These calculated values have been blurred a little, so none is exact.

Property: (0/-2) transition level above the valence band; system: an O vacancy defect next to a S atom occupying an O lattice site in monoclinic HfO₂ (remark: a level of S_O–v_O may be missing); approximate PBE0 value: about 5.5 eV.
Checked the approximate PBE0 (0/-1) acceptor level above the valence band for the F interstitial next to a Sr atom occupying a Hf lattice site in monoclinic HfO₂ (remark: Sr_Hf–F_i(0) can rearrange into a lower defect; the host may rearrange around Sr_Hf–F_i(0); Sr_Hf–F_i(-1) can rearrange into a lower defect; the host may rearrange around Sr_Hf–F_i(-1); Sr_Hf–F_i can rearrange into a lower defect) and got about 0.8 eV.
Going by approximate r2SCAN, the (-1/-2) double acceptor level above the valence band for Mg on Zr's site next to Nb on Zr's site in monoclinic ZrO2 (P21/c) should be 3.45 eV.
The predicted (+2/+1) double donor level above the valence band for Au on Si's site next to Bi on Si's site in diamond cubic Si (Fd-3m) (remark: at or just beyond a band edge in HSE06), using approximate r2SCAN, is about -0.5 eV.
The table lists the approximate r2SCAN (+2/+1) double donor level above the valence band for Sn on Si's site next to interstitial Cu in α-quartz SiO2 (P3221) as about 0.43 eV.
The approximate HSE06 data give the (+3/+2) triple donor level above the valence band for an oxygen divacancy in monoclinic HfO₂ (P2₁/c, no. 14) as 3.15 eV.
The value we adopt for the approximate PBE0 (+2/+1) double donor level above the valence band of the O self-interstitial next to a F atom occupying an O lattice site in monoclinic ordered Hf₀.₅Zr₀.₅O₂ (Pc, no. 7, compositionally ordered alloy) (remark: the host may rearrange around F_O–O_i(+2); the host may rearrange around F_O–O_i(+1)) is about 1.1 eV.
With exchange and correlation described by approximate r2SCAN, the (-3/-4) transition level above the valence band for a silicon divacancy in 4H-SiC (remark: v_Si–v_Si(-3) can rearrange into a lower defect; the host may rearrange around v_Si–v_Si(-3); v_Si–v_Si(-4) can rearrange into a lower defect; v_Si–v_Si(-4) may not be converged) is 2.45 eV.
According to approximate HSE06, the (+1/0) donor level above the valence band for a substitutional Sn atom next to a substitutional As atom in cubic diamond (C) (remark: As_C–Sn_C(+1) may not be converged; As_C–Sn_C(0) may not be converged) equals about 4.49 eV.
Applied to Ge on La's site next to Ge on La's site in hexagonal La2O3 (P-3m1) (remark: the host may rearrange around Ge_La–Ge_La(+3)), approximate HSE06 gives the (+3/+2) triple donor level above the valence band as about 0.53 eV.
This section concerns Ti on Al's site next to interstitial H in alpha-Al2O3 (R-3c), whose (-1/-2) double acceptor level above the valence band in approximate PBE0 is about 7.52 eV.
When an In atom occupying a Ga lattice site next to a C atom occupying an O lattice site in β-Ga₂O₃ (C2/m, no. 12) is treated with approximate r2SCAN, the (-1/-2) double acceptor level above the valence band is about 3.10 eV.
Evaluating the (-5/-6) transition level above the valence band for Sc on Hf's site next to Ta on Hf's site in HfO2 (Pca21) (remark: some electrons of Sc_Hf–Ta_Hf(-5) may be the host's own; Sc_Hf–Ta_Hf(-5) may not be converged; some electrons of Sc_Hf–Ta_Hf(-6) may be the host's own; Sc_Hf–Ta_Hf(-6) may not be converged) with approximate PBE0 gives 5.93 eV.
If you need the (0/-1) acceptor level above the valence band for a C atom occupying a Si lattice site next to an Al atom occupying a Si lattice site in quartz (SiO₂) (P3₂21, no. 154), approximate HSE06 gives about 1.68 eV.
The short answer is that the approximate r2SCAN (+1/-3) transition level above the valence band for C on O's site next to Sc on Zr's site in monoclinic ZrO2 (P21/c) is 2.39 eV.
